Machine-learning estimates, not calculations

{"compound": "monoclinic ZrO2", "system": "one H atom in an interstitial position adjacent to one Fe atom in place of a host Zr atom", "method": "surrogate HSE06", "binding energy of the +2 complex [eV]": -0.04}
{"compound": "cubic BN", "system": "Ge on B's site next to S on N's site", "method": "ML-HSE06", "binding energy (Fermi level at the valence band's top) [eV]": -1.54}
{"compound": "tetragonal SrTiO3", "space_group": "I4/mcm", "system": "C_O-Mo_Sr pair", "method": "ML-predicted HSE06", "association energy for C_O(-2) + Mo_Sr(0) → C_O–Mo_Sr(-2) [eV]": 1.01}
{"compound": "rutile SnO2", "space_group": "P42/mnm", "system": "Si on O's site next to Ta on Sn's site", "method": "ML-HSE06", "binding energy evaluated at the conduction band's bottom [eV]": 0.62}
{"compound": "rhombohedral LaAlO3", "space_group": "R-3c", "system": "interstitial H with P occupying one O site as its nearest neighbour", "method": "ML-predicted HSE06", "binding energy (positive if they attract) (P_O(+7) + H_i(+1) → P_O–H_i(+8)) [eV]": -0.79}
{"compound": "HfO2", "space_group": "Pca21", "system": "first-neighbour pair formed by substitutional Re on the Hf site and I on the O sublattice", "method": "estimated HSE06", "binding energy (positive if they attract) (I_O(+1) + Re_Hf(+2) → I_O–Re_Hf(+3)) [eV]": 0.11}
{"compound": "alpha-GaN", "system": "Ag on the Ga sublattice directly beside Cd occupying one Ga site", "method": "estimated HSE06", "pair binding energy at total charge -1 [eV]": 0.19}
{"compound": "wurtzite AlN", "system": "Ta substituting for Al and a vacant N site side by side", "method": "estimated HSE06", "binding energy of the neutral pair [eV]": 3.06}